Machine-learning estimates, not calculations

estimated r2SCAN+rVV10 run on Ru(0001) on CaSnO3(001) (orthorhombic perovskite structure) (remark: this method failed a lab check: a work of adhesion's change between two substrates) finished: interfacial cleavage energy = 2.3 J/m²
estimated r2SCAN+rVV10 run on Zr2Si(001) [I4/mcm] on a CaO(100) [Fm-3m] substrate (remark: this method failed a lab check: work of separation) finished: work of separation (WoS) = 1.4 J/m²
estimated r2SCAN+rVV10 run on Mo(110) [Im-3m] on a Ta3AlC2(0001) [P63/mmc] substrate finished: work of separation (WoS) = 5.6 J/m²
estimated r2SCAN+rVV10 run on Cmcm ScSi(001) on I4/mmm NbGa3(001) finished: work of separation (WoS) = 2.5 J/m²
estimated r2SCAN+rVV10 run on Ni3S2(10-11) [R32] on a TaVO5(100) [Pnma] substrate (remark: this method failed a lab check: work of separation) finished: work of separation (WoS) = 0.4 J/m²
estimated r2SCAN+rVV10 run on Ru(0001) [P63/mmc] on an AgCuS(001) [Cmcm] substrate (remark: this method failed a lab check: work of separation) finished: work of separation (WoS) = 2.7 J/m²
estimated r2SCAN+rVV10 run on WB2(0001) [P63/mmc] on a ZnSiO3(100) [C2/c] substrate (remark: this method failed a lab check: work of separation) finished: work of separation (WoS) = 2.5 J/m²
estimated r2SCAN+rVV10 run on P-3m1 Co2AlSi2(0001) on R-3m Bi2Te2Se(0001) (remark: this method failed a lab check: work of separation) finished: work of separation (WoS) = 0.4 J/m²
estimated r2SCAN+rVV10 run on TiAl(101)/CrB-structured VB(101) stack (remark: this method has passed no lab check, and failed one on pairs that react) finished: interfacial cleavage energy = 4 J/m²
estimated r2SCAN+rVV10 run on Ce(001)/ZrO2(210) (polar orthorhombic hafnia type) stack (remark: this method failed a lab check: a work of adhesion's change between two substrates) finished: interfacial cleavage energy = 1.9 J/m²
estimated r2SCAN+rVV10 run on Cu2SnTe3(010) [Imm2] on a Nb3S4(10-10) [P63/m] substrate finished: work of separation (WoS) = 1.2 J/m²
estimated r2SCAN+rVV10 run on Re(10-10) [P63/mmc] on a Pb2O3(10-1) [P21/c] substrate (remark: this method failed a lab check: work of separation) finished: work of separation (WoS) = 3.5 J/m²
estimated r2SCAN+rVV10 run on Ti2N(210) [P42/mnm] on an Al2O3(100) [C2/m] substrate (remark: this method failed a lab check: work of separation) finished: work of separation (WoS) = 1.7 J/m²
estimated r2SCAN+rVV10 run on TaNi2(001) [I4/mmm] on a Hf(10-10) [P63/mmc] substrate finished: work of separation (WoS) = 4.6 J/m²
estimated r2SCAN+rVV10 run on YAg(100) [Pm-3m] on a MgSiN2(010) [Pna21] substrate (remark: this method failed a lab check: work of separation) finished: work of separation (WoS) = 2.8 J/m²
estimated r2SCAN+rVV10 run on Na2Te(110) [Fm-3m] on a Sr3GeO(100) [Pnma] substrate finished: work of separation (WoS) = 0.6 J/m²
estimated r2SCAN+rVV10 run on Zr(0001)/Ta-terminated TaN(10−12) (tungsten carbide type) stack (remark: this method has passed no lab check, and failed one on pairs that react) finished: interfacial cleavage energy = 3.9 J/m²
estimated r2SCAN+rVV10 run on Cmcm HfGe2(010) on P63/mmc Pt2Si3(10-10) finished: work of separation (WoS) = 2.4 J/m²
estimated r2SCAN+rVV10 run on Cu(100) [Fm-3m] on a MgF2(110) [P42/mnm] substrate (remark: this method failed a lab check: work of separation) finished: work of separation (WoS) = 0.6 J/m²
estimated r2SCAN+rVV10 run on CoPt(001) [P4/mmm] on a Cu(100) [Fm-3m] substrate finished: work of separation (WoS) = 3.6 J/m²
estimated r2SCAN+rVV10 run on TiRu(100) [Pm-3m] on a FeAs2(010) [Pnnm] substrate (remark: this method failed a lab check: work of separation) finished: work of separation (WoS) = 3.3 J/m²
estimated r2SCAN+rVV10 run on SrTe(100) [Fm-3m] on a CaZnF4(001) [I41/a] substrate finished: work of separation (WoS) = 0.7 J/m²
estimated r2SCAN+rVV10 run on P-6m2 WN(10-10) on Pm-3m RuAl(100) finished: work of separation (WoS) = 4.9 J/m²
estimated r2SCAN+rVV10 run on ScSi(111) [Cmcm] on a FeNi3(100) [Pm-3m] substrate finished: work of separation (WoS) = 3.8 J/m²
estimated r2SCAN+rVV10 run on Mo2N(101) [I41/amd] on a Ca(100) [Fm-3m] substrate finished: work of separation (WoS) = 2.6 J/m²
estimated r2SCAN+rVV10 run on Cr3Si(110) [Pm-3n] on a Sb(0001) [R-3m] substrate finished: work of separation (WoS) = 3.3 J/m²
estimated r2SCAN+rVV10 run on Pm-3m TlCl(110) on Ibam SiS2(100) finished: work of separation (WoS) = 0.2 J/m²
estimated r2SCAN+rVV10 run on Al(001)/MnP-structured PtSi(011) stack (remark: this method has passed no lab check, and failed one on pairs that react) finished: interfacial cleavage energy = 2.2 J/m²
estimated r2SCAN+rVV10 run on PtAl(111) [P213] on a TiS2(0001) [P-3m1] substrate (remark: this method failed a lab check: work of separation) finished: work of separation (WoS) = 1.3 J/m²
estimated r2SCAN+rVV10 run on Pt2B(10-10) [P63/mmc] on a NiSb(0001) [P63/mmc] substrate finished: work of separation (WoS) = 3.4 J/m²
estimated r2SCAN+rVV10 run on Pm-3m VRh3(100) on Fm-3m CaS(100) (remark: this method failed a lab check: work of separation) finished: work of separation (WoS) = 1.4 J/m²
estimated r2SCAN+rVV10 run on Ni3Si(110) [Pm-3m] on a FeAl6(001) [Cmcm] substrate finished: work of separation (WoS) = 4.9 J/m²